Estimated by a model fitted to DFT

{"formula": "trigonal SnSe₂(0001) deposited on cubic BAs(111)A", "xc": "estimated r2SCAN+rVV10", "work of separation (WoS) [J/m2]": 1.08}
{"formula": "Pm-3m VIr3(110) on P-421c Pd4Se(100)", "xc": "estimated r2SCAN+rVV10", "work of separation (WoS) [J/m2]": 4.47}
{"formula": "tetragonal Ta₃B₂(100) deposited on hexagonal Re(10-11)", "xc": "estimated r2SCAN+rVV10", "work of separation (WoS) [J/m2]": 5.77}
{"formula": "face-centered cubic Pd(110) deposited on orthorhombic LaInO₃(100)", "xc": "estimated r2SCAN+rVV10", "remark": "this method failed a lab check: work of separation", "work of separation (WoS) [J/m2]": 1.62}
{"formula": "cubic ScPt₃(110) deposited on tetragonal CuGaSe₂(101)", "xc": "estimated r2SCAN+rVV10", "remark": "this method failed a lab check: work of separation", "work of separation (WoS) [J/m2]": 2.08}
{"formula": "monoclinic Nb₂O₅(100) deposited on rhombohedral Al₄C₃(0001)", "xc": "estimated r2SCAN+rVV10", "work of separation (WoS) [J/m2]": 1.3}
{"formula": "hexagonal AuSn(10-11) deposited on cubic Ta₃Al₂C(100)", "xc": "estimated r2SCAN+rVV10", "work of separation (WoS) [J/m2]": 2.77}
{"formula": "full-Heusler Co₂FeSi(100) deposited on cubic perovskite KTaO₃(100)", "xc": "estimated r2SCAN+rVV10", "remark": "this method failed a lab check: work of separation", "work of separation (WoS) [J/m2]": 1.51}